Estimates, from a fitted model

Table. ML-estimated bandgap [eV].
YZn<sub>2</sub>Nd<sub>5</sub>O<sub>11</sub> 4.58
GdSbW<sub>3</sub>O<sub>13</sub> 3.73
PSe<sub>0.1</sub>S<sub>0.9</sub> 2.57
AsSBr 2.40
YGeTe<sub>3</sub> (P-31m, no. 162) 0.92
Cs<sub>2</sub>TaLiS<sub>4</sub> 3.35
Y<sub>2</sub>InCrO<sub>6</sub> 2.86
La<sub>3</sub>MgAl<sub>0.95</sub>Ga<sub>0.05</sub>Se<sub>7</sub> 2.43
K<sub>2</sub>TiSe<sub>3</sub> (C2/c, no. 15) 1.35
K<sub>6</sub>B<sub>4</sub>W<sub>3</sub>Se<sub>3</sub>O<sub>15</sub> 2.82
LiLuZnS<sub>3</sub> 3.23
Eu0.9Y0.1O0.96 0.97
Mg3B1.98Ta0.02O6 7.16
Cs<sub>2</sub>AgBiBr<sub>5.11</sub>I<sub>0.89</sub> 2.23
Te<sub>0.4</sub>S<sub>0.6</sub> (P3<sub>2</sub>21, no. 154) 1.71
Li<sub>2</sub>Al<sub>2</sub>B<sub>2</sub>Se<sub>7</sub> 3.17